These calculated values have been blurred a little, so none is exact

approximate r2SCAN predicts that Si in interstitial configuration in charge state +2 in GaP (zinc-blende) has a migration barrier (in all three dimensions) of 1.27 eV. approximate HSE06 gives migration of interstitial Cl in Si2N2O (Cmc21) (orthorhombic, charge +1) a diffusion barrier (along [0 0 1]) of 0.79 eV. approximate r2SCAN gives Au on the Ir site paired with a Ir vacancy in Ir (Fm-3m) (fcc) a migration energy (in all three dimensions) of 2.59 eV. approximate HSE06 gives the 0 state of Ge in interstitial configuration in SiC (4H) a migration enthalpy (within the (0 0 1) plane) of 1.89 eV.